Estimates, from a fitted model

For each compound: ML-estimated band gap [eV]; ML-estimated indentation hardness [GPa]; ML-estimated melting temperature [kelvins]
Ba3Sn0.6Bi2.4Se8 is 0.74 1.17 1259
C2/c PtF1.8Cl0.2 is 2.12 3.01 922
Na2Be3.68Co0.32B4O11 is 4.23 7.1 1271
Tl1.2Ag0.8TeS3 is 1.63 1.02 716
In2Te2Se is 1.12 1.45 1015
P31 BaCu2Ge0.2Sn0.8Se4 is 1.64 2.20 1119
P4/mmm RbBe4As3 is 1.38 5.8 1665
ErBiMo2O9 is 2.83 4.46 1348